# Surrogate-model predictions (not simulated directly)

Ca<sub>2</sub>Cd<sub>4</sub>Ge<sub>2</sub>S<sub>3</sub>Se<sub>5</sub> (P3m1); ML-r²SCAN; shear modulus: 21.2 GPa
LuScPt2Sb2 (P-4m2); ML-r²SCAN; formation energy: -1.31 eV per atom
Cu (110)–single-layer MoS<sub>2</sub> interface; ML-r2SCAN+rVV10; unrelaxed work of adhesion: 1.13 J/m^2
HgP<sub>2</sub> (Pna2<sub>1</sub>), P-site O, at the allowed chemical potentials that minimize its formation energy; ML-r2SCAN with HSE06 band edges (remark: further charges may be stable); formation energy (E<sub>F</sub> = E<sub>g</sub>/2): 1.95 eV
RbNdMo2O8 (Pbcn), interstitial O; ML-r2SCAN with HSE06 band edges (remark: further charges may be stable; 4f levels left out); E(+/0) - E<sub>VBM</sub>: 1.43 eV
PdRh<sub>6</sub>Al (P-6m2); ML-r²SCAN; plasma energy ħω_p: 4.21 eV
F-43m BAs (111)B/F-43m BeSe (110), lattice match 2; ML-r2SCAN+rVV10 (remark: this method failed a lab check); W<sub>sep</sub>: 0.71 J/m^2
glassy silicon-nitrogen-hydrogen (91 at.% Si, 3 at.% N and 6 at.% H, 2.346 g/cc); ML-r²SCAN (remark: a learned potential made the glass); static dielectric constant: 16.6
Ba<sub>3</sub>Mg<sub>7</sub>Pt<sub>4</sub> (C2/m); ML-revTPSS; formation energy: -0.55 eV per atom
Fe14ZnSrO16 (Pmmm); ML-r2SCAN+U; K<sub>0</sub>: 162 GPa
CrTa<sub>11</sub>Sb<sub>12</sub> (C2); ML-GGA-PBEsol; shear modulus: 72 GPa
KBiSe2O8 (C2/c); ML-HSE; ε<sub>inf</sub>: 3.14
Tl<sub>3</sub>WO<sub>3</sub>F<sub>3</sub> (R3), O interstitial; ML-r2SCAN with HSE06 band edges (remark: further charges may be stable); E(+/0) - E<sub>VBM</sub>: 0.88 eV
K on top of Ga<sub>2</sub>AsP (001); ML-r²SCAN; interface energy E<sub>int</sub>: -0.11 J/m^2
Na<sub>2</sub>Fe(SO<sub>4</sub>)<sub>2</sub> (P-1); ML-r2SCAN+U+rVV10; formation energy: -1.87 eV per atom
In0.125Ga0.875As0.0625Sb0.9375/In0.1875Al0.8125As0.75Sb0.25 on In0.375Al0.625As(001); ML-HSE06 + SOC (remark: this method failed a lab check); VBO (In<sub>0.125</sub>Ga<sub>0.875</sub>As<sub>0.0625</sub>Sb<sub>0.9375</sub> − In<sub>0.1875</sub>Al<sub>0.8125</sub>As<sub>0.75</sub>Sb<sub>0.25</sub>): 1.07 eV